Machine-learning estimates, not calculations

Q: What does ML-predicted r2SCAN+rVV10 give for a film of cubic Ca₃BiN(100) on half-Heusler VFeSb(110)?
A: The interface separation energy is 1.61 J m-2.

Task: estimate the ML-predicted r2SCAN+rVV10 result for I4/mcm Ta2Ni(110) on F-43m CuI(111)A (remark: this method failed a lab check: work of separation).
Answer: interface separation energy 2.22 J m-2

Task: estimate the ML-predicted r2SCAN+rVV10 result for a film of tetragonal ZrSiS(001) on trigonal Ti₆O(0001).
Answer: interface separation energy 3.08 J m-2

Task: estimate the ML-predicted r2SCAN+rVV10 result for a film of CsCl-type NdZn(110) on cubic FeNi₃(110).
Answer: interface separation energy 3.66 J m-2

Q: What does ML-predicted r2SCAN+rVV10 give for a film of β-MoTe₂(001) on WC-type MoP(101̄0)?
A: The interface separation energy is 0.56 J m-2.

Task: estimate the ML-predicted r2SCAN+rVV10 result for a film of cubic CsPbBr₃(110) on rhombohedral NaHF₂(011̄2).
Answer: interface separation energy 0.27 J m-2

Q: What does ML-predicted r2SCAN+rVV10 give for a film of cubic TiRu(110) on monoclinic Ta₆S(101̄)?
A: The interface separation energy is 4.06 J m-2.

Task: estimate the ML-predicted r2SCAN+rVV10 result for a film of cubic NbC(100) on monoclinic NbAs₂(101̄).
Answer: interface separation energy 1.1 J m-2

Q: What does ML-predicted r2SCAN+rVV10 give for a film of cubic RuAl(111) on delafossite PtCoO₂(0001)?
A: The interface separation energy is 5.73 J m-2.

Q: What does ML-predicted r2SCAN+rVV10 give for a film of oP₁₀-CrB₄(001) on trigonal Ta₂C(0001)?
A: The interface separation energy is 5.44 J m-2.